# Machine-learning estimates for known or invented materials (not simulated directly)

ML-DD-r²SCANH with spin-orbit coupling run on CaYAlO4 (Cmcm) finished: predicted E_g = 6.34 eV